Surrogate-model predictions

{"formula": "Fm-3m Ir(110) on Ibam SiS2(010)", "xc": "estimated r2SCAN+rVV10", "remark": "this method failed a lab check: work of separation", "work of separation [J/m²]": 1.33}
{"formula": "Pd4S(100) (P-421c)/YGe(001) (Cmcm) interface", "xc": "estimated r2SCAN+rVV10", "work of separation [J/m²]": 3.37}
{"formula": "FePt(100) (P4/mmm)/Rh(100) (Fm-3m) interface", "xc": "estimated r2SCAN+rVV10", "work of separation [J/m²]": 5.14}
{"formula": "TiSi(110) (Pnma)/Ag(111) (Fm-3m) interface", "xc": "estimated r2SCAN+rVV10", "work of separation [J/m²]": 2.03}
{"formula": "I4/mmm Pt2Si(100) on P4mm BaTiO3(100)", "xc": "estimated r2SCAN+rVV10", "remark": "this method failed a lab check: work of separation", "work of separation [J/m²]": 1.31}
{"formula": "MnAl(001) (P4/mmm)/Sc2C(0001) (P-3m1) interface", "xc": "estimated r2SCAN+rVV10", "work of separation [J/m²]": 2.85}
{"formula": "Ta5B6(010) (Cmmm)/HfO2(11-1) (P21/c) interface", "xc": "estimated r2SCAN+rVV10", "remark": "this method failed a lab check: work of separation", "work of separation [J/m²]": 1.85}
{"formula": "NbGa3(101) (I4/mmm)/ScSi(010) (Cmcm) interface", "xc": "estimated r2SCAN+rVV10", "work of separation [J/m²]": 2.22}
{"formula": "Fe(110)/NbN(110) interface", "xc": "estimated r2SCAN+rVV10", "remark": "this method has passed no lab check, and failed one on pairs that react", "work of separation [J/m²]": 4}
{"formula": "BaBiO3(010) (C2/m)/InAs(110) (F-43m) interface", "xc": "estimated r2SCAN+rVV10", "work of separation [J/m²]": 1.16}
{"formula": "Mn2Au(103) (I4/mmm)/Mg3Sb2(10-11) (P-3m1) interface", "xc": "estimated r2SCAN+rVV10", "remark": "this method failed a lab check: work of separation", "work of separation [J/m²]": 1.37}
{"formula": "NbSe3(10-1) (P21/m)/PdCu3(110) (Pm-3m) interface", "xc": "estimated r2SCAN+rVV10", "work of separation [J/m²]": 1.28}
{"formula": "YCo5(11-21) (P6/mmm)/Hf(0001) (P63/mmc) interface", "xc": "estimated r2SCAN+rVV10", "work of separation [J/m²]": 4.45}
{"formula": "Rh2P(111) (Fm-3m)/MnF2(110) (P42/mnm) interface", "xc": "estimated r2SCAN+rVV10", "remark": "this method failed a lab check: work of separation", "work of separation [J/m²]": 0.65}
{"formula": "TaN(11-20) (P-6m2)/GaPO4(10-10) (P3121) interface", "xc": "estimated r2SCAN+rVV10", "remark": "this method failed a lab check: work of separation", "work of separation [J/m²]": 1.8}
{"formula": "Ga(001) (Cmce)/Bi2O2Se(103) (I4/mmm) interface", "xc": "estimated r2SCAN+rVV10", "remark": "this method failed a lab check: work of separation", "work of separation [J/m²]": 0.84}
{"formula": "ScAl3(100) (Pm-3m)/LaRu2(100) (Fd-3m) interface", "xc": "estimated r2SCAN+rVV10", "work of separation [J/m²]": 3.58}
{"formula": "R3m NiS(11-20) on Fd-3m YIr2(100)", "xc": "estimated r2SCAN+rVV10", "work of separation [J/m²]": 3.25}
{"formula": "Ga(010)/baddeleyite-type ZrO2(−111) interface", "xc": "estimated r2SCAN+rVV10", "remark": "this method failed a lab check: a work of adhesion's change between two substrates", "work of separation [J/m²]": 0.88}
{"formula": "I41md NbP(001) on Fm-3m Co2FeAl(100)", "xc": "estimated r2SCAN+rVV10", "work of separation [J/m²]": 4.39}
{"formula": "Pr2O2Se(0001) (P-3m1)/CaMg2N2(10-11) (P-3m1) interface", "xc": "estimated r2SCAN+rVV10", "work of separation [J/m²]": 1.05}
{"formula": "Co2FeAl(110) (Fm-3m)/Ti3AlC(100) (Pm-3m) interface", "xc": "estimated r2SCAN+rVV10", "work of separation [J/m²]": 3.85}
{"formula": "PtSb(10-10) (P63/mmc)/SrGa4O7(110) (C2/c) interface", "xc": "estimated r2SCAN+rVV10", "remark": "this method failed a lab check: work of separation", "work of separation [J/m²]": 0.95}
{"formula": "SrMg(100) (Pm-3m)/LaZn(110) (Pm-3m) interface", "xc": "estimated r2SCAN+rVV10", "work of separation [J/m²]": 1.45}
{"formula": "LaCu2(10-11) (P6/mmm)/ZrO2(100) (P42/nmc) interface", "xc": "estimated r2SCAN+rVV10", "remark": "this method failed a lab check: work of separation", "work of separation [J/m²]": 1.95}
{"formula": "RbF(100) (Fm-3m)/HoAuSn(110) (F-43m) interface", "xc": "estimated r2SCAN+rVV10", "work of separation [J/m²]": 0.67}
{"formula": "InTe(111) (Fm-3m)/Rb2CaH4(001) (I4/mmm) interface", "xc": "estimated r2SCAN+rVV10", "remark": "this method failed a lab check: work of separation", "work of separation [J/m²]": 0.25}
{"formula": "Mg2Sn(110) (Fm-3m)/Sc2Te3(001) (Fddd) interface", "xc": "estimated r2SCAN+rVV10", "work of separation [J/m²]": 0.6}
{"formula": "Nb5Ge3(110) (I4/mcm)/YNi2(110) (Fd-3m) interface", "xc": "estimated r2SCAN+rVV10", "work of separation [J/m²]": 4.01}
{"formula": "InSe(0001) (P-6m2)/Rb2TeCl6(111) (Fm-3m) interface", "xc": "estimated r2SCAN+rVV10", "work of separation [J/m²]": 0.2}
{"formula": "Nb2C(011) (Pnma)/SrTl(110) (Pm-3m) interface", "xc": "estimated r2SCAN+rVV10", "work of separation [J/m²]": 1.77}
{"formula": "SiO2(10-10) (P3221)/Ba2ZnN2(110) (I4/mmm) interface", "xc": "estimated r2SCAN+rVV10", "work of separation [J/m²]": 3.28}